Surrogate-model predictions

N on O's site next to P on Hf's site in monoclinic HfO2 (P21/c) was studied in ML-HSE06, where its binding energy (> 0 is attractive) for neutral defects equals 3.78 eV.
Substitutional As adjacent to an interstitial Be atom in diamond cubic Si was studied in ML-estimated HSE06, where its binding energy (> 0 is attractive) for Fermi energy at mid-gap equals 0.29 eV.
Within ML-estimated HSE06, a Zn-for-Ga substitution adjacent to the As self-interstitial in ZB GaAs is found to have a binding energy (> 0 is attractive) for Fermi energy at mid-gap of 0.68 eV.